Q: What does ML-r2SCAN give for pseudo-hollandite RbCr₅Se₈?
A: The gap slope with pressure is -27 meV/GPa.